Machine-learning estimates, not calculations

Compound & System & Method & Complex binding energy (Fermi level at the valence band maximum, positive = bound) [eV] \\
\hline
GaN & gallium-site lanthanum neighboring gallium-site yttrium (LaGa–YGa) & ML-predicted HSE06 & 0 \\